{"formula": "HfPtAs", "sg": "Pnma", "xc": "ML-DFT (r2SCAN)", "volume-normalised absorption cross-section of a small spherical particle in water over 400–700 nm [μm²/μm³]": 11}
{"formula": "Mn2AsB2", "sg": "Pm-3m", "xc": "ML-DFT (r2SCAN)", "vibrational Helmholtz free energy at 298 K [meV/atom]": 34}